Surrogate-model predictions for possibly hypothetical materials (not first-principles results)

Task: estimate the ML-HSE06 result for amorphous Sb84Al16 oxynitride with 31% N (remark: a learned potential made the glass).
Answer: predicted gap with tail states 2.65 eV

Q: What does ML-r²SCAN give for Al2Au2GePd3 (space group I-4m2)?
A: The bulk modulus is 149 GPa.

Task: estimate the ML-r²SCAN result for SbTeTh2 (space group Pm).
Answer: formation energy -1.16 eV/atom

Task: estimate the ML-r²SCAN+rVV10 result for monolayer WS2 on HfTe2.
Answer: unrelaxed work of separation 0.26 J/m²